Formula & Symmetry & Case & Theory & Remark & Result \\
\hline
Hf2TaW3 & R-3m & (10-14) surface & ML-r²SCAN & - & surface energy σ 3.16 J m⁻² \\
Ga2AsP(001)–CaSi interface & - & - & ML-r²SCAN & - & specific interface energy γi -0.43 J m⁻² \\
AlMn3O8 & P2/m, monoclinic & - & ML-r2SCAN+U & - & rigidity modulus 121 GPa \\
Zn0.8125Mg0.1875S0.125Se0.875–In0.5625Al0.4375As0.375P0.625 heterointerface, strained to InP (001) & - & - & ML-HSE06 + spin-orbit coupling & this method failed a lab check & conduction band lineup (second layer measured from the first layer) 0.10 eV \\
Sc2CS5 & C2/m, monoclinic & - & ML-r2SCAN+rVV10 & - & formation energy -1.27 eV/atom \\
CoHgCd (001) & Pnma, orthorhombic & - & an ML model of the study of adsorption in HSE06+D4 (starting from r2SCAN's structures) & - & HSE06-D4 Ead of H 0.15 eV \\
V2Se (201) & Pnma, orthorhombic & - & ML-r2SCAN+rVV10 & - & electron work function 3.96 eV \\
amorphous Sc1O1.29P0.14 on Si & - & - & ML-r2SCAN with hybrid band edges & a learned potential made the glass; this method failed a lab check & conduction band lineup (insulator measured from the semiconductor) 1.67 eV \\
PbSnO3–KNbO3 heterointerface, strained to SrTiO3 (001) & - & - & an ML model of a dielectric-dependent hybrid + spin-orbit coupling & this method failed a lab check & valence band lineup (first layer measured from the second layer) 0.58 eV \\
CuMg28MnO32 & P4/mmm, tetragonal & at 300 K & ML-r2SCAN+U & - & monoisotopic lattice thermal conductivity 20.1 W/m·K \\
NbSe2 contact to single-layer PdS2 & - & - & ML-r2SCAN+rVV10 & - & unrelaxed work of separation W_sep 0.30 J m⁻² \\
interface between largely disordered AlHf and a-ZrO2 & - & - & ML-r²SCAN & a learned potential made the glass; this method failed a lab check & metal gate effective work function 3.66 eV \\
CBi2 & Fmmm, orthorhombic & - & ML-r²SCAN & - & electron-phonon resistivity at 300 K 29.2 μΩ-cm \\
K2PbSnIBrF4 & P-1, triclinic & - & ML-r2SCAN+rVV10 & - & bulk elastic modulus 21.5 GPa \\
Zr24ZnS15 & Immm & - & ML-r²SCAN & - & rigidity modulus 63 GPa \\
Ba10Ni3Pd5Au2 & Pmmn, orthorhombic & neutral nickel vacancy, Ni-rich & ML-r²SCAN & - & defect formation energy 0.05 eV \\